# Approximate values from a learned model for materials that may not exist (not calculations)

formula, space group, system, method, defect formation energy [eV]
tetragonal Al4O3, I41/amd, "neutral V_Al, Al-rich", ML-r2SCAN meta-GGA, 0.08